Crystal & Space group & Theory & Work function [eV] \\
\hline
AtPt$_2$Al (10$\bar{1}$3) & P6$_3$/mmc, No. 194 & ML-r2SCAN & 4.57 \\